Values estimated by a neural network for materials that may not exist (not simulated directly):

ML-r2SCAN meta-GGA predicts that orthorhombic Co$_4$Mo$_8$Ir$_{15}$Rh$_5$ (Amm2) has an E$_{form}$ of -0.25 eV/atom.
ML-HSE06 hybrid DFT predicts that SrPtO3 (P63mc) has an ε$_∞$ of 4.37.
ML-r2SCAN+rVV10 predicts that bilayer LaOI (remark: this method failed a lab check) has a work of separation of 0.257 J/m².
ML-r2SCAN meta-GGA predicts that a crystalline MoWC$_2$/a-Al$_2$O$_3$ gate stack (remark: a learned potential made the glass) has an unrelaxed W$_{ad}$ of 0.96 J/m².
ML-r2SCAN meta-GGA gives Al12Ga4Co3Tc (Cm) a bulk modulus B of 118 GPa.
ML-r2SCAN+rVV10 gives amorphous Al$_2$O$_3$-SiO$_2$-Ta$_2$O$_5$ (36.1 mol% SiO$_2$ and 9 mol% Ta$_2$O$_5$, balance Al$_2$O$_3$) (remark: a learned potential made the glass) a formation energy relative to the pure elements of -3.12 eV/atom.
ML-HSE06 hybrid DFT gives monoclinic Cs$_3$Cr(AsO$_4$)$_2$ (C2/m) an estimated E$_{gap}$ of 4.63 eV.
ML-r2SCAN meta-GGA gives hexagonal Co$_4$IrPd$_4$ (P6$_3$/mmc) a bulk modulus B of 202 GPa.